Estimated by a model fitted to DFT

Q: What does estimated r2SCAN+rVV10 give for rutile-type ruthenium dioxide (100) on cubic ZrRh3 (110)?
A: The work of separation is 3.37 J/m².